# Properties predicted by machine learning for materials that may not exist (not calculations)

Silicon substituting for antimony (Si_{Sb}) in monoclinic LaO₄Sb in P2₁/c, No. 14 (under the most favorable growth conditions for the defect) was studied in ML-r2SCAN with HSE06 band edges (remark: further charges may be stable), where its formation energy (E_F = E_g/2) equals 1.81 eV.
Within ML-r2SCAN with HSE06 band edges, interstitial H in La4AlIn3Ag8S16 in Cm (in the growth that favours it most) (remark: further charges may be stable) is found to have a formation energy (E_F = E_g/2) of 1.24 eV.
Within an ML model of the study of a defect (r2SCAN, against HSE06's band edges), indium substituting for tin (In_{Sn}) in monoclinic Al₂MgN₄Sn in Pc, No. 7 (remark: further charges may be stable) is found to have a formation energy of the defect with the Fermi level at mid-gap, under growth conditions that favour it of 1.19 eV.
Erbium substituting for zirconium (Er_{Zr}) in triclinic CrO₁₆Zr₇ in P1, No. 1 (under the most favorable growth conditions for the defect) was studied in ML-r2SCAN with HSE06 band edges (remark: further charges may be stable), where its formation energy (E_F = E_g/2) equals 0.52 eV.
Within ML-r2SCAN+rVV10 with HSE06 band edges, an aluminum antisite on the indium site (Al_{In}) in rhombohedral AlAsInP in R3m, No. 160 (under the most favorable growth conditions for the defect) (remark: further charges may be stable) is found to have a formation energy (E_F = E_g/2) of -0.05 eV.
A barium antisite on the titanium site (Ba_{Ti}) in monoclinic Ba₂GeS₆Ti in P2₁/m, No. 11 (under the most favorable growth conditions for the defect) was studied in ML-r2SCAN+rVV10 with HSE06 band edges (remark: further charges may be stable), where its formation energy (E_F = E_g/2) equals 3.10 eV.
O vacancy in Ca2Sb2O7 in Imma (in the growth that favours it most) was studied in ML-r2SCAN with HSE06 band edges (remark: further charges may be stable), where its formation energy (E_F = E_g/2) equals 0.15 eV.
Fr on Sr's site in SrCaO2 in I41/amd (in the growth that favours it most) was studied in ML-r2SCAN with HSE06 band edges (remark: further charges may be stable), where its formation energy (E_F = E_g/2) equals 0.86 eV.
Within ML-r2SCAN with HSE06 band edges, beryllium at an interstitial site (Beᵢ) in tetragonal AgAlCd₂S₄ in I4̄2m, No. 121 (under the most favorable growth conditions for the defect) (remark: further charges may be stable) is found to have a formation energy (E_F = E_g/2) of 2.21 eV.
Within ML-r2SCAN+rVV10 with HSE06 band edges, iron substituting for aluminum (Fe_{Al}) in tetragonal Al₂BiSb in I4̄2d, No. 122 (under the most favorable growth conditions for the defect) (remark: further charges may be stable) is found to have a formation energy (E_F = E_g/2) of 2.16 eV.
Dysprosium substituting for magnesium (Dy_{Mg}) in trigonal Al₂C₂Mg in P3̄m1, No. 164 (under the most favorable growth conditions for the defect) was studied in ML-r2SCAN with HSE06 band edges (remark: further charges may be stable), where its formation energy (E_F = E_g/2) equals 0.75 eV.
Within an ML model of the study of a defect (r2SCAN, against HSE06's band edges, with one trapped carrier's self-interaction removed), aluminum substituting for magnesium (Al_{Mg}) in anti-bixbyite Mg₃N₂ (remark: further charges may be stable) is found to have a formation energy of the defect with the Fermi level at mid-gap, under growth conditions that favour it of -0.61 eV.
Within ML-r2SCAN with HSE06 band edges, a beryllium monovacancy (V_{Be}) in orthorhombic BeHgSe₂ in Pna2₁, No. 33 (under the most favorable growth conditions for the defect) (remark: further charges may be stable) is found to have a formation energy (E_F = E_g/2) of 0.92 eV.
Fluorine substituting for sulfur (F_{S}) in cubic MgS₈V₄ in F4̄3m, No. 216 (under the most favorable growth conditions for the defect) was studied in ML-r2SCAN+rVV10 with HSE06 band edges (remark: further charges may be stable), where its formation energy (E_F = E_g/2) equals 0.66 eV.
Within ML-r2SCAN with HSE06 band edges, sodium at an interstitial site (Naᵢ) in tetragonal AlGa₃P₄ in I4̄2m, No. 121 (under the most favorable growth conditions for the defect) (remark: further charges may be stable) is found to have a formation energy (E_F = E_g/2) of 1.89 eV.
Within ML-r2SCAN+rVV10 with HSE06 band edges, fluorine substituting for tellurium (F_{Te}) in zinc-blende MgTe (under the most favorable growth conditions for the defect) (remark: further charges may be stable) is found to have a formation energy (E_F = E_g/2) of 1.63 eV.
Within ML-r2SCAN with HSE06 band edges, an oxygen interstitial (Oᵢ) in orthorhombic NiO₅Ti₂ in Cmcm, No. 63 (under the most favorable growth conditions for the defect) (remark: further charges may be stable) is found to have a formation energy (E_F = E_g/2) of 2.19 eV.
Within ML-r2SCAN with HSE06 band edges, carbon substituting for oxygen (C_{O}) in orthorhombic Ba₄O₁₀PtTi₂ in Cmce, No. 64 (under the most favorable growth conditions for the defect) (remark: further charges may be stable) is found to have a formation energy (E_F = E_g/2) of 7.00 eV.
Within ML-r2SCAN with HSE06 band edges, a tantalum antisite on the tungsten site (Ta_{W}) in triclinic Ca₇MnO₃₂TaW₇ in P1̄, No. 2 (under the most favorable growth conditions for the defect) (remark: further charges may be stable) is found to have a formation energy (E_F = E_g/2) of 0.35 eV.
Within ML-r2SCAN with HSE06 band edges, a barium monovacancy (V_{Ba}) in rhombohedral BaO₃Si in R3̄m, No. 166 (under the most favorable growth conditions for the defect) (remark: further charges may be stable) is found to have a formation energy (E_F = E_g/2) of -0.45 eV.
Within an ML model of the study of a defect (r2SCAN, against HSE06's band edges), Mn on Y's site in YWN3 in C2/c (remark: further charges may be stable) is found to have a formation energy of the defect with the Fermi level at mid-gap, under growth conditions that favour it of 2.37 eV.
Within ML-r2SCAN with HSE06 band edges, Ag on Ca's site in CaAg2S2 in P-3m1 (in the growth that favours it most) (remark: further charges may be stable) is found to have a formation energy (E_F = E_g/2) of 0.25 eV.
Within an ML model of the study of a defect (r2SCAN, against HSE06's band edges), hydrogen at an interstitial site (Hᵢ) in monoclinic LuNbO₄ in P2/c, No. 13 (remark: further charges may be stable) is found to have a formation energy of the defect with the Fermi level at mid-gap, under growth conditions that favour it of 0.60 eV.
Within an ML model of the study of a defect (r2SCAN, against HSE06's band edges), hydrogen at an interstitial site (Hᵢ) in orthorhombic KO₅Sc₃ in Pnma, No. 62 (remark: further charges may be stable) is found to have a formation energy of the defect with the Fermi level at mid-gap, under growth conditions that favour it of 0.82 eV.